Machine-learning estimates, not calculations

When N at an interstitial site adjacent to La substituting for Hf in monoclinic HfO2 [P21/c] is calculated with estimated HSE06, the binding energy (positive if they attract) (La_Hf(-1) + N_i(-3) → La_Hf–N_i(-4)) is -0.17 eV.